Machine-learning estimates, not calculations

compound & theory & remark & interfacial work of separation [J m-2] \\
\hline
Al(111) deposited on CaMoO$_{4}$(001) (scheelite type) & estimated r2SCAN+rVV10 & this method failed a lab check: a work of adhesion's change between two substrates & 0.8 \\
cubic LaCd(110) on a cubic SiGe(110) substrate & estimated r2SCAN+rVV10 & this method failed a lab check: work of separation & 2.47 \\
cubic Nb$_{3}$Al$_{2}$C(100) on a bcc Ta(100) substrate & estimated r2SCAN+rVV10 & - & 4.36 \\
cubic LuMg(100) on an orthorhombic TiGe$_{2}$(010) substrate & estimated r2SCAN+rVV10 & - & 2.87 \\